Crystal, Space group, Case, Method, Remark, Ionization energy [eV]
(010) LiBr6 surface, #2, -, ML-r²SCAN+rVV10, -, 6.63
(0001) LiTaTeO6 surface, #163, -, ML-r2SCAN meta-GGA, -, 7.89
(110) Rb2BiNbO6 surface, #225, -, ML-r2SCAN meta-GGA, -, 6.26
scandium oxysulfide (Sc2O2S), #164, (01-11)-oriented surface, ML-r²SCAN+rVV10, -, 5.54
(10-14) Tl2BaSe2 surface, #166, -, ML-r2SCAN meta-GGA, -, 4.01
dicalcium silicide (Ca2Si), #62, (001)-oriented surface, ML-r2SCAN meta-GGA, -, 2.67
(121) Fe2GeSe4 surface, #62, -, ML-r2SCAN meta-GGA, -, 5.07
(111) Zr3WN6 surface, #206, -, ML-r2SCAN meta-GGA, -, 5.38
(010) LuNd3O6 surface, #7, -, ML-r2SCAN meta-GGA, 4f levels left out, 4.87
magnesium indium selenide (MgIn2Se4), #62, (001)-oriented surface, ML-r²SCAN+rVV10, -, 6.31
(31-1) BaGd3O4SeI surface, #12, -, ML-r2SCAN meta-GGA, -, 4.56
BeTa2O6, P43212, (100) surface, ML-r2SCAN meta-GGA, -, 7.90